{"compound": "NiAl (110)/SnO₂ (100) stack", "method": "ML-r²SCAN+rVV10", "remark": "this method failed a lab check", "work of separation [J/m2]": 2.11}
{"compound": "Li₃TaO₄ (001) with a PrN (100) overlayer", "method": "ML-r²SCAN+rVV10 with HSE06 band edges", "remark": "4f levels left out", "band offset VBM(PrN) − VBM(Li₃TaO₄) [eV]": 3.19}
{"compound": "zinc tin nitride", "space_group": "I4̄2d", "method": "ML-r²SCAN", "mean linear CTE at 300 K [ppm/°C]": 4.6}
{"compound": "Al1 Li1 Pd1 Zr1", "space_group": "F4̄3m", "system": "temperature: 300", "method": "ML-r²SCAN", "average lattice thermal conductivity κ_L at 300 K without isotope scattering (Boltzmann transport equation, r2SCAN) [W/m·K]": 13.4}